{"formula": "VCo3Si4", "sg": "R3, no. 146", "xc": "ML-r2SCAN", "Drude plasma frequency [eV]": 0.87}
{"formula": "EuCr4Sb3O15", "sg": "I4/mmm", "xc": "ML-r²SCAN+U", "Drude plasma frequency [eV]": 0.50}
{"formula": "Ca6Ho5Bi8Pd3", "sg": "P-6m2", "xc": "ML-r2SCAN", "Drude plasma frequency [eV]": 1.73}
{"formula": "BaIn3Sn4P3Rh10", "sg": "P4_2/nmc, no. 137", "xc": "ML-r2SCAN", "Drude plasma frequency [eV]": 2.87}
{"formula": "Ca2Cu2Si", "sg": "P-31m, no. 162", "xc": "ML-r2SCAN", "Drude plasma frequency [eV]": 3.30}
{"formula": "Pd4GaP", "sg": "Pmc2_1, no. 26", "xc": "ML-r2SCAN", "Drude plasma frequency [eV]": 3.08}
{"formula": "La4SiAsS2", "sg": "P2/m", "xc": "ML-r²SCAN+rVV10", "Drude plasma frequency [eV]": 3.31}
{"formula": "Y5Sn3", "sg": "Cmme, no. 67", "xc": "ML-r2SCAN", "Drude plasma frequency calculated with r2SCAN [eV]": 1.70}
{"formula": "Ba2CuZn3Ga4", "sg": "P-4m2, no. 115", "xc": "ML-r2SCAN", "Drude plasma frequency [eV]": 4.78}
{"formula": "CoIr2Ga4", "sg": "I4/mmm, no. 139", "xc": "ML-r2SCAN", "Drude plasma frequency [eV]": 4.61}
{"formula": "LaSc2ZrN4", "sg": "P2/m, no. 10", "xc": "ML-r2SCAN", "Drude plasma frequency [eV]": 4.47}
{"formula": "Ti5MnRu4", "sg": "P4/mmm, no. 123", "xc": "ML-r2SCAN", "Drude plasma frequency calculated with r2SCAN [eV]": 3.96}
{"formula": "Cu6Ag8Ge", "sg": "R-3", "xc": "ML-r2SCAN", "Drude plasma frequency [eV]": 5.87}
{"formula": "La2Ru2Ga", "sg": "Immm, no. 71", "xc": "ML-r2SCAN", "Drude plasma frequency [eV]": 3.68}
{"formula": "GdNiGe2", "sg": "Cmcm, no. 63", "xc": "ML-r2SCAN", "Drude plasma frequency [eV]": 4.18}
{"formula": "HfCu2Ga3", "sg": "P-1, no. 2", "xc": "ML-r2SCAN", "Drude plasma frequency [eV]": 4.22}
{"formula": "Ba5Al3RhAu12", "sg": "R-3m, no. 166", "xc": "ML-r2SCAN", "Drude plasma frequency [eV]": 2.89}
{"formula": "Sr2Pt3InZn4", "sg": "Pmc2_1, no. 26", "xc": "ML-r2SCAN", "Drude plasma frequency [eV]": 4.23}
{"formula": "ordered Ga5Sb3.5As0.5", "sg": "Pmmm, no. 47", "xc": "ML-r²SCAN+rVV10", "Drude plasma frequency [eV]": 3.08}
{"formula": "Sc4Ti2Mo7C9N3", "sg": "Amm2, no. 38", "xc": "ML-r2SCAN", "Drude plasma frequency [eV]": 2.36}
{"formula": "AgSb3S", "sg": "P21/m", "xc": "ML-r²SCAN+rVV10", "Drude plasma frequency [eV]": 1.41}
{"formula": "Sr6As3O2", "sg": "I4/mmm, no. 139", "xc": "ML-r²SCAN+rVV10", "Drude plasma frequency [eV]": 1.61}
{"formula": "Ba2Au6Si", "sg": "P-3m1, no. 164", "xc": "ML-r2SCAN", "Drude plasma frequency [eV]": 4.42}
{"formula": "CoPtZn6", "sg": "Fmmm", "xc": "ML-r2SCAN", "Drude plasma frequency [eV]": 4.71}
{"formula": "Mn2Cr3IrC4", "sg": "P-3m1, no. 164", "xc": "ML-r2SCAN", "Drude plasma frequency [eV]": 2.82}
{"formula": "LaMg3Zn3Cd3In3", "sg": "Immm, no. 71", "xc": "ML-r2SCAN", "Drude plasma frequency [eV]": 4.78}
{"formula": "Sc3Au2In4", "sg": "P4_12_12, no. 92", "xc": "ML-r2SCAN", "Drude plasma frequency [eV]": 2.52}
{"formula": "FeSc", "sg": "P4/mmm, no. 123", "xc": "ML-r2SCAN", "Drude plasma frequency [eV]": 4.96}
{"formula": "Ba5Ga5Ge", "sg": "P-6m2, no. 187", "xc": "ML-r2SCAN", "Drude plasma frequency [eV]": 2.15}
{"formula": "La4MgCoGa2", "sg": "R-3m, no. 166", "xc": "ML-r2SCAN", "Drude plasma frequency [eV]": 2.55}
{"formula": "CuNi4InSe8", "sg": "F-43m, no. 216", "xc": "ML-r²SCAN+rVV10", "Drude plasma frequency [eV]": 2.21}
{"formula": "Nb3W2SiB2", "sg": "Fmm2, no. 42", "xc": "ML-r2SCAN", "Drude plasma frequency [eV]": 4.03}